Properties predicted by machine learning for possibly hypothetical materials (not first-principles results):

crystal; symmetry; system; method; mean lattice thermal conductivity with one isotope of each element at 300 K by the Boltzmann equation in r2SCAN [W/(m K)]
Cd5SeTe4; Cmc21; temperature: 300; ML-DFT (r2SCAN); 3.11